Machine-learning estimates, not calculations

crystal, space group, case, theory, remark, result
monoclinic ZrO2, P21/c, substitutional Ca on the Zr sublattice next to a Cr_i interstitial, ML-predicted HSE06, shallow levels aren't counted, E(+1/0) − E_VBM 2.44 eV
HfZrO4, Pc, "nearest-neighbour pair of In on the Hf sublattice and the Fe_Hf substitutional defect, an ordered alloy", ML-predicted HSE06, shallow levels aren't counted, transition level above valence band (+1/0) 0.68 eV
2H-AlN, -, Na_Al-Te_N pair, surrogate HSE06, shallow levels aren't counted, ε(0/-1) referenced to the valence band edge 2.26 eV
quartz (SiO2), P3221, vacancy of O next to interstitial H, ML-predicted HSE06, shallow levels aren't counted, transition level above valence band (+3/+1) 1.3 eV
θ-Al2O3, -, "nearest-neighbor pair of an extra, interstitial nitrogen atom and silicon on the aluminum site", surrogate HSE06, shallow levels aren't counted, transition level above valence band (+1/0) 2.16 eV
"crystalline InGaZnO4, with Ga and Zn ordered in rows", -, Li on Zn's site next to Si on O's site, estimated HSE06, shallow levels aren't counted, "+3/+1 level, VBM-referenced 2 eV"
zinc-blende GaAs, -, Nb occupying one Ga site directly beside the Cl interstitial, ML-estimated HSE06, shallow levels aren't counted, ε(+1/0) above the valence band maximum 0.74 eV
ferroelectric orthorhombic HfO2, -, substitutional Si on the Hf site adjacent to the Mo-on-Hf substitution, ML-HSE06, shallow levels aren't counted, -1/-2 ionization level above the VBM 4.98 eV
diamond cubic Si, Fd-3m, Pd on the Si site next to a F atom at an interstitial site, ML-predicted HSE06, shallow levels aren't counted, thermodynamic +1/0 level above the valence band 0.62 eV
h-BN, P63/mmc, Mn substituting for B adjacent to the Fe-on-B substitution, ML-predicted HSE06, shallow levels aren't counted, "0/-1 level, VBM-referenced 3 eV"
hexagonal GaN, -, interstitial Ga next to F substituting for N, estimated HSE06, shallow levels aren't counted, position of the 0/-1 level above the VBM 3.1 eV
zinc-blende InP, F-43m, O_P-Sc_In pair, ML-HSE06, shallow levels aren't counted, E(+1/0) − E_VBM 1.15 eV